{"formula": "Mg(0001) contact to ML PdSe2", "xc": "ML-r²SCAN+rVV10", "unrelaxed work of separation [J/m²]": 3.45}
{"formula": "Sn6Tb2Ca4Se4S15", "sg": "Pm, monoclinic", "xc": "ML-r2SCAN meta-GGA", "static permittivity": 18.4}
{"formula": "RaCl2", "sg": "Fm-3m, cubic", "xc": "ML-r²SCAN, averaged at 300 K, over all directions", "mean hole mass [mₑ]": 2.29}
{"formula": "Ta(110) contact to ML HfS2", "xc": "ML-r²SCAN+rVV10 with HSE06 band edges", "remark": "this method failed a lab check", "electron barrier [eV]": 0.50}